Estimated by a model fitted to DFT

formula	case	method	remark	thermodynamic charge transition level (+2/+1) from the valence band [eV]
crystalline InGaZnO4, with Ga and Zn ordered in rows	nearest-neighbour configuration of the As_O substitutional defect and the Al-on-Zn substitution	estimated HSE06	shallow levels aren't counted	1.41